Surrogate-model predictions

- Cs (100)/TbTe (100): ML-estimated r²SCAN+rVV10 separation work 0.49 J m-2
- Cu2CdSnS4 (001)/Si (110): ML-estimated r²SCAN+rVV10 separation work 1.33 J m-2